Surrogate-model predictions

{"formula": "HfZrO4", "sg": "Pc", "case": "Li on Zr's site next to Y on Zr's site, an ordered alloy", "xc": "surrogate HSE06", "remark": "shallow levels aren't counted", "ε(0/-1) − E_V [eV]": 1.08}
{"formula": "wurtzite AlN", "sg": "P63mc", "case": "extra Li atom between lattice sites adjacent to one Co atom in an interstitial position", "xc": "surrogate HSE06", "remark": "shallow levels aren't counted", "position of the +3/+2 level above the VBM [eV]": 1.07}